These calculated values have been blurred a little, so none is exact

We ran approximate HSE06 on a nearest-neighbor pair of Zr at a Hf site and In replacing a Hf atom in baddeleyite-type HfO2 (remark: the host may rearrange around In_Hf(+1)) and found that its pair binding energy at total charge +1 is -0.1 eV.